Estimated by a model fitted to DFT

Fm-3m Co(100) on Fm-3m CaS(100)
functional: estimated r2SCAN+rVV10
remark: this method failed a lab check: work of separation
ideal work of separation (W_sep): 1.15 J/m^2

film of ZrMo2(110) on Ir2P(100)
functional: estimated r2SCAN+rVV10
ideal work of separation (W_sep): 6.13 J/m^2

Fm-3m TaN(100) on I-42d CdSnAs2(100)
functional: estimated r2SCAN+rVV10
remark: this method failed a lab check: work of separation
ideal work of separation (W_sep): 0.91 J/m^2

film of NdCd(100) on Sr2NBr(0001)
functional: estimated r2SCAN+rVV10
remark: this method failed a lab check: work of separation
ideal work of separation (W_sep): 0.7 J/m^2

P63/mmc Ho(0001) on P63/mmc Pm(0001)
functional: estimated r2SCAN+rVV10
ideal work of separation (W_sep): 2.25 J/m^2

CuPd(110) on CdF2(111) (fluorite structure)
functional: estimated r2SCAN+rVV10
remark: this method failed a lab check: a work of adhesion's change between two substrates
separation work: 0.83 J/m^2

film of monoclinic MoO2(010) on Ag2GeS3(100)
functional: estimated r2SCAN+rVV10
remark: this method failed a lab check: work of separation
ideal work of separation (W_sep): 0.47 J/m^2

film of cubic TaN(100) on SrSn(010)
functional: estimated r2SCAN+rVV10
ideal work of separation (W_sep): 0.84 J/m^2

film of YCu5(0001) on TiGe2(001)
functional: estimated r2SCAN+rVV10
ideal work of separation (W_sep): 3.17 J/m^2

P4/mbm Hf3Ge2(110) on I41md NbAs(001)
functional: estimated r2SCAN+rVV10
ideal work of separation (W_sep): 4.48 J/m^2

film of TiSi2(001) (Cmcm) on MgAl2C2(10-11)
functional: estimated r2SCAN+rVV10
remark: this method failed a lab check: work of separation
ideal work of separation (W_sep): 1.81 J/m^2

film of Nb5B6(010) on SnS(100)
functional: estimated r2SCAN+rVV10
remark: this method failed a lab check: work of separation
ideal work of separation (W_sep): 2.61 J/m^2

Pm-3m KMgF3(100) on R-3m LiCoO2(10-14)
functional: estimated r2SCAN+rVV10
ideal work of separation (W_sep): 1.72 J/m^2

film of Ga2Se3(010) on GeSe(001)
functional: estimated r2SCAN+rVV10
ideal work of separation (W_sep): 0.43 J/m^2

film of Zr(0001) on V(111)
functional: estimated r2SCAN+rVV10
ideal work of separation (W_sep): 4.07 J/m^2

film of Cu6Sn5(110) on TaIr3(110)
functional: estimated r2SCAN+rVV10
ideal work of separation (W_sep): 4.05 J/m^2